crystal & symmetry & case & theory & remark & result \\
\hline
Zr$_2$MnNi$_6$ & #12 & - & ML-DFT (r2SCAN) & - & estimated VBM–CBM gap 0.0 eV \\
S$_2$Nb$_6$Fe$_{11}$ & #187 & (10$\bar{1}$4) facet & ML-DFT (r2SCAN) & - & surface energy 2.3 J/m² \\
melt-quenched amorphous LaSiO$_x$N$_y$ (La:Si = 57:43, O:N = 61:39) & - & - & ML-DFT (r2SCAN) & a learned potential made the glass & energy of formation (E$_{form}$) -2.6 eV atom⁻¹ \\
As$_2$O$_3$ bilayer & - & - & ML-r2SCAN+rVV10 & this method failed a lab check & work of separation 0.28 J/m² \\
NaCo2O4 & Pmma & - & an ML model of the bands' velocities (r2SCAN, with PBEsol's spin-orbit correction) & - & intraband plasma energy at the r2SCAN level 1.5 eV \\
MgSiSb$_2$ & #122 & Mg on the Sb site & ML-DD-RSH-CAM & further charges may be stable & transition level ε(+/0) measured from the VBM 0.7 eV \\
tetragonal BiOI(001) on a tetragonal BaTiO$_3$(110) substrate, fit 2 & - & - & ML-r2SCAN+rVV10 & this method failed a lab check & work of separation 0.3 J/m² \\
Cs$_3$NpO$_4$(OH)$_2$·3H$_2$O & #15 & - & ML-DFT (r2SCAN) & without LO-TO splitting & maximum zone-center phonon frequency (no LO-TO splitting) 3704 1/cm \\
BiTiNbO$_6$ & #102 & - & ML-hybrid DFT (HSE06) & - & estimated VBM–CBM gap 3.2 eV \\
Mg$_{12}$Zn$_5$In & #187 & - & ML-DFT (r2SCAN) & - & B$_0$ 49 GPa \\
Al$_2$SnSe & #33 & temperature: 300 & ML-DFT (r2SCAN) & - & average lattice thermal conductivity κ$_L$ at room temperature without isotope scattering (Boltzmann transport equation, r2SCAN) 10 W/mK \\
KSrBi2 & P4/mmm & - & ML-DFT (r2SCAN) & - & free-carrier plasma frequency 5.6 eV \\
NbB$_2$/Si(110) stack & - & - & ML-r2SCAN with HSE06 band edges & this method failed a lab check & n-type Schottky barrier 0.4 eV \\
ordered Mg$_{0.25}$Zn$_{0.75}$S & #160 & - & ML-r2SCAN+rVV10 & - & electron band mass 0.22 m_e \\
BaYO(BO₃) & C2/m, #12 & - & ML-hybrid DFT (HSE06) & - & estimated VBM–CBM gap 5.6 eV \\
YAuSi & #194 & one gold and one yttrium atom with their lattice sites swapped, charge: 0 & ML-DFT (r2SCAN) & - & E$_f$ (close antisite pair) 4.4 eV \\
SrY$_2$O$_4$ & #62 & - & ML-r2SCANh & - & low-frequency dielectric constant 18 \\
ordered Al$_{0.25}$Ga$_{0.75}$RhO$_3$ & #4 & at 300 K & ML-DFT (r2SCAN) & - & monoisotopic lattice thermal conductivity 19 W/mK \\
Pt$_3$Ag & #221 & - & ML-DFT (r2SCAN) & without LO-TO splitting & maximum zone-center phonon frequency (no LO-TO splitting) 198 1/cm \\
LiHF$_2$ & #166 & (10$\bar{1}$7) facet, from the bulk band edges & ML-hybrid DFT (HSE06) & - & IP 10.4 eV \\
a-BeO/SiGe$_3$ interface & - & - & ML-r2SCAN with hybrid band edges & a learned potential made the glass; this method failed a lab check & conduction-band offset ΔE$_c$ (BeO relative to SiGe$_3$) 3.9 eV \\
Nb$_8$O$_9$N$_7$ & #25 & (001) facet & ML-DFT (r2SCAN) & - & WF 5.4 eV \\
NaMnSb & #129 & neutral Na monovacancy, Na-rich & ML-DFT (r2SCAN) & - & energy of formation 1.5 eV \\
FeAl(AsO4)2 & C2/m & - & ML-r2SCAN+U and HSE06 & - & low-frequency dielectric constant 11 \\
melt-quenched amorphous La$_{0.42}$Zr$_{0.33}$Ti$_{0.25}$O$_{1.79}$ & - & - & ML-r2SCAN+rVV10 & a learned potential made the glass & formation energy relative to the pure elements -3.7 eV atom⁻¹ \\
Mg8Te3Se3S2 & P-1 & - & ML-r2SCAN+rVV10 & - & shear elastic modulus 33 GPa \\
amorphous Hf76Zr21Si3 oxynitride with 50% N & - & - & ML-r2SCAN+rVV10 & a learned potential made the glass & formation energy relative to the pure elements -2.7 eV atom⁻¹ \\
Na$_2$GeSe$_3$ & #36 & - & ML-hybrid DFT (HSE06) & - & estimated VBM–CBM gap 2.5 eV \\
amorphous Si34La25Sr24Al17 oxide & - & - & ML-r2SCAN+rVV10 & a learned potential made the glass & formation energy relative to the pure elements -3.4 eV atom⁻¹ \\
amorphous Y0.8Ta0.2O1.7 on GaN & - & - & ML-r2SCAN with hybrid band edges & a learned potential made the glass; this method failed a lab check & conduction-band offset ΔE$_c$ (Y$_{0.8}$Ta$_{0.2}$O$_{1.7}$ relative to GaN) 1.6 eV \\
Ta(100)/single-layer SnS$_2$ junction & - & - & ML-r2SCAN+rVV10 & - & unrelaxed work of adhesion 8.7 J/m² \\
CaPb$_3$/InGaAs$_2$(001) stack & - & - & ML-r2SCAN with HSE06 band edges & this method failed a lab check & n-type Schottky barrier -0.3 eV \\